Provenance: each value below was estimated by a machine-learned model emulating the named method, and none was calculated or measured. Some random noise has been added.

We consider IrO2(101) (rutile structure) covered first with 10.9 atoms of N per square nanometre and then with Ir(001) (remark: not checked against measurements), for which the ML-r2SCAN impurity-modified work of separation is 0.5 J/m².
When the Pd(111)/spinel-type MgAl2O4(001) stack with 2.3e14 atoms/cm² of O between the layers (remark: not checked against measurements) is treated with ML-r2SCAN, the relaxed separation work is about 0.6 J/m².
ML-r2SCAN+rVV10 relaxed work of separation (impurity left on the energetically preferred surface) for Ag(111)/Mo5Si3(101) (W5Si3 structure) with 2.9 Mg atoms per square nanometre between film and substrate (remark: this method has passed no lab check, and failed one on pairs that react): 2.37 J/m².
If ML-HSE06 is used for Li at an interstitial site attached to the dopant-decorated vacancy C3V in Si (Fd-3m), the resulting incremental binding energy (separate cluster and interstitial minus the combined complex, all neutral) is 3.1 eV.
Note on N substituting for Si and the Br-on-Ge substitution side by side in SiGe: defect-pair binding energy (all species neutral, positive for attraction) with ML-HSE06 is 2.9 eV.
The ML-r2SCAN number for the best-site segregation energy (interface minus semiconductor interior) of the Co interstitial at the interface between NiSi and SiGe(110) (remark: an idealized interface) is -2.1 eV.
Turning to substitutional C at the junction of amorphous Zn0.7Zr0.3O1.3 and Si(001) (remark: an idealized interface; a learned potential made the glass), the ML-r2SCAN segregation energy (best interface site versus semiconductor bulk, negative values favour pile-up) amounts to -0.7 eV.
Result for a single C interstitial directly beside one Mg atom in place of a host B atom in bulk hexagonal BN, ML-HSE06 level, neutral-pair binding energy (positive when the pair is more stable than its separate neutral parts): 3.37 eV.
For an interface holding 6.9 atoms of N per square nanometre between Ni(001) and In2O3(110) (bixbyite structure) (remark: not checked against measurements), ML-r2SCAN gives the film-substrate work of separation (including relaxation, with the impurity remaining on the surface where it is more stable) as 0.99 J/m².
For an extra Na atom between lattice sites at the junction of CaSi and Ge(001) (remark: an idealized interface), the interface segregation energy (referenced to the dopant inside the semiconductor, negative if the best interface site attracts it) expected from ML-r2SCAN is -0.8 eV.
For a complex of the Sn_Ga substitutional defect and interstitial Sc at nearest-neighbour separation in GaSb (F-43m), the binding energy (drop in energy from two distant neutral defects to one neutral pair) expected from ML-HSE06 is 0.19 eV.
The predicted relaxed work of separation for Rh(111) on baddeleyite-type ZrO2(-111) with a sheet density of 9.0e14 S atoms per cm² between them (remark: this method failed a lab check: a work of adhesion's change between two substrates), using ML-r2SCAN+rVV10, is about 0.3 J/m2.
For the Al_i defect at the buried interface of amorphous TiZrO4-covered Ge(001) (remark: an idealized interface; a learned potential made the glass), the interface segregation energy at the ML-r2SCAN level of theory is -5.4 eV.
Note that the ML-r2SCAN interfacial work of separation (both surfaces relaxed, impurity retained by the one that binds it more strongly) for an overlayer of Sb(0001) on anti-CdI2-type Ta2C(01-11) with 3.3 atoms of F per square nanometre at the buried interface (remark: not checked against measurements) is 0.5 J/m².
Result for Te on a host lattice site at the plane of contact between Ru and Ge(111) (remark: an idealized interface), ML-r2SCAN level, segregation energy (dopant energy at the best interface site minus that inside the semiconductor): -2.3 eV.
For the 1NN complex of C substituting for Ge with substitutional Au in Ge, ML-HSE06 gives the pairing energy (isolated neutral defects minus neutral pair, positive if bound) as about 0.3 eV.
In the case of Ge containing one Sb atom in place of a host Ge atom and an interstitial C atom as nearest neighbours, the neutral complex binding energy from ML-HSE06 is 0.7 eV.
Going by ML-HSE06, the association energy (energy released on pairing, with all species neutral) for a pair of adjacent defects in wurtzite GaN comprising an interstitial Cu atom and an extra C atom between lattice sites should be 2.1 eV.
